Output of a DFT surrogate for real and hypothetical materials (not first-principles results)

ML-r²SCAN+rVV10 and r²SCAN run on ZrW₂O₈ (zirconium tungsten oxide) in C2/m, #12 finished: m_pol (holes) = 9.2 mₑ
ML-DFT (r2SCAN) run on MgBa₇In₂Si₂ (magnesium barium indium silicide) in C2/m, #12 finished: reflectivity (550 nm) = 43.7 %